{"formula": "PdSn on AlN(0001)", "xc": "ML-r2SCAN with HSE06 band edges", "remark": "this method failed a lab check", "Ec − EF at the interface [eV]": 2.56}
{"formula": "ScPd on AlGaN2(000-1)", "xc": "ML-r2SCAN with HSE06 band edges", "remark": "this method failed a lab check", "Ec − EF at the interface [eV]": 1.52}
{"formula": "Si(111) contacted by PtGa₂", "xc": "ML-r2SCAN with HSE06 band edges", "remark": "this method failed a lab check", "Ec − EF at the interface [eV]": 0.75}
{"formula": "Ge(111) contacted by SrSi", "xc": "ML-r2SCAN with HSE06 band edges", "remark": "this method failed a lab check", "Ec − EF at the interface [eV]": 0.59}